# A fitted model's guesses for real and hypothetical materials

ML-r²SCAN+rVV10 run on glassy silicon-phosphorus (24 at.% Si and 76 at.% P) (remark: a learned potential made the glass) finished: Young's modulus = 40.6 GPa
ML-r²SCAN+rVV10 run on Sn₂ZrO₆ (space group Pca2₁), (010) slab finished: VBM depth below vacuum = 7.69 eV